Estimated by a model fitted to DFT

monoclinic HfO2, substitutional P on the O site with a single Si atom replacing Hf as its nearest neighbour by ML-estimated HSE06 -> charge-neutral pair binding energy 1.89 eV